* junction between Al$_{0.625}$Ga$_{0.375}$As$_{0.8125}$P$_{0.1875}$ and AlAsSb (Sb fraction 0.0625) on a (001) GaAs substrate: ML-HSE06+SOC (remark: this method failed a lab check) valence band step from the second layer to the first layer -0.02 eV
* junction between In$_{0.4375}$Al$_{0.125}$Ga$_{0.4375}$As and SiGe (Ge fraction 0.25) on a (001) Si$_{0.4375}$Ge$_{0.5625}$ substrate: ML-HSE06+SOC (remark: this method failed a lab check) valence band step from the second layer to the first layer 0.21 eV
* junction between ZnSTe (Te fraction 0.5625) and GaAsP (P fraction 0.0625) on a (110) Ge substrate: ML-HSE06+SOC (remark: this method failed a lab check) valence band step from the second layer to the first layer -0.30 eV
* junction between MgSe and InAlAs (In fraction 0.75) on a (110) AlP$_{0.5}$Sb$_{0.5}$ substrate: ML-HSE06+SOC (remark: this method failed a lab check) valence band step from the second layer to the first layer -1.90 eV
* junction between GaSb and AlGaSb (Al fraction 0.875) on a (110) AlSb substrate: ML-HSE06+SOC (remark: this method failed a lab check) valence band step from the second layer to the first layer 0.43 eV
* In0.4375Ga0.5625P/In0.125Al0.5625Ga0.3125As0.75P0.25 on AlP0.6875Sb0.3125(001): ML-HSE06+SOC (remark: this method failed a lab check) valence band step from the second layer to the first layer -0.05 eV
* junction between In$_{0.0625}$Al$_{0.4375}$Ga$_{0.5}$N and AlGaN (Al fraction 0.0625) on a (0001) ZnO substrate: ML-HSE06+SOC (remark: this method failed a lab check) valence band step from the second layer to the first layer -0.19 eV
* junction between AlAsSb (Sb fraction 0.625) and InAlAs (In fraction 0.875) on a (001) In$_{0.375}$Ga$_{0.625}$As substrate: ML-HSE06+SOC (remark: this method failed a lab check) valence band step from the second layer to the first layer 0.13 eV
* In0.75Ga0.25As/In0.875Al0.125As0.125P0.875 on In0.3125Ga0.6875As(001): ML-HSE06+SOC (remark: this method failed a lab check) valence band step from the second layer to the first layer 0.55 eV
* junction between InGaAs (In fraction 0.625) and In$_{0.25}$Al$_{0.75}$As$_{0.25}$Sb$_{0.75}$ on a (001) Al$_{0.125}$Ga$_{0.875}$As substrate: ML-HSE06+SOC (remark: this method failed a lab check) valence band step from the second layer to the first layer -0.49 eV
* Si0.8125Ge0.1875/Si0.46875Ge0.53125 on Si(001): ML-HSE06+SOC (remark: this method failed a lab check) valence band step from the second layer to the first layer -0.36 eV
* junction between GaAs and Zn$_{0.25}$Mg$_{0.75}$Se$_{0.75}$Te$_{0.25}$ on a (001) GaAs substrate: ML-HSE06+SOC (remark: this method failed a lab check) valence band step from the second layer to the first layer 0.85 eV